Formula; Symmetry; Method; Remark; Result
orthorhombic BaY2Cr2Bi3O13; Ima2; ML-r²SCAN+U; -; CBM effective mass 3.9 m_0
Tm2ScN3; P-3m1; ML-r2SCAN; -; optical dielectric constant calculated with r2SCAN 10.0
beryllium telluride (110)–ScZn12 interface; -; ML-r2SCAN; -; interface energy 0.56 J/m²
zinc oxide (0001)–lanthanum monosilicide interface; -; ML-r²SCAN with HSE06 band edges; this method failed a lab check; electron injection barrier -0.60 eV
amorphous Ta0.98Al0.02O2.48; -; ML-r²SCAN with HSE06's shift; "a learned potential made the glass; this method failed a lab check"; predicted optical gap E_opt from Tauc extrapolation 4.67 eV
amorphous Si0.79Te0.21Ox; -; ML-r2SCAN; a learned potential made the glass; low-frequency dielectric constant 5.61
scandium nitride (100) [Fm-3m]/titanium disilicide (111) [Fddd]; -; ML-r²SCAN+rVV10; this method failed a lab check; work of interfacial separation 1.27 J/m²
ZrAu; Pnma; ML-r2SCAN; -; formation energy -0.56 eV atom⁻¹
KSmTe2; R-3m; ML-r2SCAN; -; modulus of elasticity in shear 18.4 GPa
orthorhombic KSr2NbO5; Immm; ML-r2SCAN; -; formation energy -2.92 eV atom⁻¹
Zr0.8La0.2O1.9 on a 1L-MoS2 substrate; -; ML-r²SCAN with hybrid band edges; "a learned potential made the glass; this method failed a lab check"; Ec(insulator) - Ec(semiconductor) 2.51 eV
anti-CdI2-type tantalum hemicarbide (01−12) covered by Cu3Au(111); -; ML-r²SCAN+rVV10; this method failed a lab check; work of separation (WoS) 3.36 J/m²
Fe0.35B0.29W0.23Ta0.13 glass; -; ML-r2SCAN; a learned potential made the glass; dens. 12.58 g/cm³
zinc selenide (111)B [F-43m]/Ca3Ti2O7(110) [Cmc2_1] heterojunction; -; ML-r²SCAN+rVV10 with HSE06 band edges; -; Ev(film) - Ev(substrate) 1.98 eV
barium germanate (001) [P2_12_12_1]/zirconium trialuminide (001) [I4/mmm]; -; ML-r²SCAN+rVV10; this method failed a lab check; work of interfacial separation 1.17 J/m²
nickel monosilicide (111) [Pnma]/tellurium(10-10) [P3_121]; -; ML-r²SCAN+rVV10; this method failed a lab check; work of interfacial separation 1.66 J/m²